# Predictions of a model fitted to DFT for real and hypothetical materials

We ran ML-r²SCAN on Al<sub>4</sub>Cu<sub>2</sub>NiOsRh<sub>8</sub> in P6<sub>3</sub>mc and found that its d(log moment)/d(log volume) is 1.36.
We ran ML-r²SCAN on GdPt<sub>2</sub>Sn<sub>2</sub> in P4/nmm and found that its d(log moment)/d(log volume) is 0.02.
We ran ML-r²SCAN on BaTe(NiO3)2 in R-3c and found that its d(log moment)/d(log volume) is 0.05.
We ran ML-r2SCAN+U on Li<sub>4</sub>Fe<sub>3</sub>CrO<sub>8</sub> in C222 and found that its d(log moment)/d(log volume) is 0.11.
When Ge4Ni in I4/m is calculated with ML-r²SCAN, the d(log moment)/d(log volume) is 3.09.
When MnZrSb<sub>2</sub>O<sub>8</sub> in Cmmm is calculated with ML-r2SCAN+U, the d(log moment)/d(log volume) is 0.09.
We ran ML-r²SCAN on FeNi5Se in P4/mmm and found that its d(log moment)/d(log volume) is 0.54.
We ran ML-r2SCAN+rVV10 on SrMnPtCa in P4/nmm and found that its d(log moment)/d(log volume) is 0.16.
We ran ML-r²SCAN on La<sub>3</sub>Co<sub>2</sub>Cu<sub>2</sub> in C2/m and found that its d(log moment)/d(log volume) is 1.43.
When In<sub>5</sub>V in Amm2 is calculated with ML-r²SCAN, the d(log moment)/d(log volume) is 1.29.
We ran ML-r²SCAN on Ta<sub>5</sub>Fe<sub>3</sub>Ag<sub>9</sub>Ir<sub>13</sub> in P4/mmm and found that its d(log moment)/d(log volume) is 0.54.
When PtVSb in P6<sub>3</sub>/mmc is calculated with ML-r²SCAN, the d(log moment)/d(log volume) is 0.94.
We ran ML-r2SCAN+U on Ca2Sm2Cu4Te5O5 in P1 (remark: 4f moments left out) and found that its d(log moment)/d(log volume) is 0.84.
We ran ML-r²SCAN on SrMn<sub>2</sub>Si<sub>2</sub> in I4/mmm and found that its d(log moment)/d(log volume) is 0.58.
When SrCa<sub>3</sub>Fe<sub>4</sub>AsP<sub>3</sub>O<sub>20</sub> in P2<sub>1</sub>/c is calculated with ML-r2SCAN+U, the d(log moment)/d(log volume) is 0.06.